{"compound": "Hf9In3Cu3Sb2Ru8", "space_group": "P31m", "method": "ML-r2SCAN", "elastic constant (C13) [GPa]": 111}
{"compound": "hexagonal Zr₂MoB₆", "space_group": "P6/mmm", "method": "ML-r2SCAN", "elastic constant (C13) [GPa]": 146}